# Estimates from a network trained on simulations for materials that may not exist (not first-principles results)

* lanthanum orthotellurate [P212121]: ML-r2SCAN meta-GGA total (electronic + ionic) dielectric constant 15
* Ag2FeSiTe4 [I-4]: ML-r2SCAN and r2SCAN+rVV10 total (electronic + ionic) dielectric constant 12
* SrMnSiO4 [Pnma]: ML-r2SCAN+U and HSE06 total (electronic + ionic) dielectric constant 9
* Zn2Ge3O8 [C2/m]: ML-r2SCAN meta-GGA total (electronic + ionic) dielectric constant 11
* Ba2CrPd2O7 [P4/nnc]: ML-r2SCAN+U and HSE06 total (electronic + ionic) dielectric constant 13
* Gd2MoO5 [P63/mmc]: ML-r2SCANh total (electronic + ionic) dielectric constant 19
* SrTi3VZn2O10 [I41/amd]: ML-r2SCAN+U, with HSE06's ε∞ total (electronic + ionic) dielectric constant 31
* K2GeF6 [P42/mnm]: ML-r2SCAN meta-GGA total (electronic + ionic) dielectric constant 5.1
* AgScSe2 [Fd-3m]: ML-r2SCAN and r2SCAN+rVV10 total (electronic + ionic) dielectric constant 24
* ThC3O8 [P2/c]: ML-HSE06 hybrid DFT total (electronic + ionic) dielectric constant 8
* Zn3Sb2As4 [C2/c]: ML-r2SCAN and r2SCAN+rVV10 total (electronic + ionic) dielectric constant 21
* Rb2SrZn2O4 [C2/m]: ML-r2SCAN meta-GGA total (electronic + ionic) dielectric constant 10
* Mg2SnSiN4 [I-4]: ML-r2SCAN meta-GGA total (electronic + ionic) dielectric constant 9
* RaCuNbS4 [I-4]: ML-r2SCAN meta-GGA total (electronic + ionic) dielectric constant 10
* KNbO2 [P-62m]: ML-r2SCAN meta-GGA total (electronic + ionic) dielectric constant 11
* GaSbO4 [Pna21]: ML-r2SCANh total (electronic + ionic) dielectric constant 12